## P-6m2 MoP(10-10) on P4/mmm NbRu(101), fit 2
ML-r²SCAN+rVV10 results
work function difference (MoP minus NbRu): 0.9 eV

## RuNbAl2 (P-3m1)
ML-r2SCAN results
bulk resistivity times mean free path along the axis where the product is largest: 14 ×10⁻¹⁶ Ω m²